Estimates, from a fitted model

Columns: ML-estimated energy gap [electronvolts]; ML-estimated formation enthalpy [eV per atom]; ML-estimated Young's modulus [GPa]; ML-estimated bulk modulus B [GPa]
LiIn(SiSe$_3$)$_2$, 2.4, -0.74, 40.0, 32
P2$_1$/c NH$_6$C$_3$ClO$_2$, 5.8, -0.44, 20.5, 15
Ca$_{0.97}$Nd$_{0.03}$TiO$_3$, 3.3, -3.46, 258, 170
CaSeO$_3$, 4.9, -2.12, 85, 61
La2FeS4, 1.2, -1.94, 83, 74
BaGeN$_2$, 3.3, -0.75, 112, 100
AlErO3, 7.9, -3.77, 304, 210
C2/c RbMgSbS$_3$, 2.4, -1.09, 32.7, 23
RbZn$_4$(NdO$_3$)$_3$, 3.5, -2.62, 132, 110
Fd$\bar{3}$m B$_2$HgS$_4$, 2.6, -0.42, 65, 57
Ca4NdEu0.24Y2.76O10, 4.9, -3.60, 161, 120
FeMnS2, 1.6, -0.76, 73, 62
Mg$_{0.5}$Ni$_{0.5}$O, 4.1, -2.17, 268, 170
NiIn$_2$O$_4$, 2.6, -1.71, 159, 180
Sr2ZnAsP, 1.4, -1.05, 77, 50
Rb$_{0.98}$Ag$_{0.02}$CuZrS$_3$, 1.4, -1.45, 62, 43
Ba$_4$SeBr$_6$, 4.6, -2.53, 34.7, 27
MnIn2PbSe5, 1.4, -0.63, 42.1, 35
CuBrS$_{0.7}$O$_{0.3}$N, 2.4, -0.07, 26.8, 22
Si$_{0.05}$C$_{0.95}$, 4.4, 0.01, 832, 360
Rb$_{0.3}$Cs$_{0.7}$PbI$_3$, 1.9, -1.05, 16.2, 12
ZnTe$_{0.2}$Mo$_{0.8}$O$_4$, 3.6, -1.83, 83, 72
P$\bar{4}$ Rb$_5$Se$_{12}$P$_5$, 2.1, -0.69, 17.1, 13
Rb$_3$ZnBr$_5$, 5.4, -1.81, 16.7, 12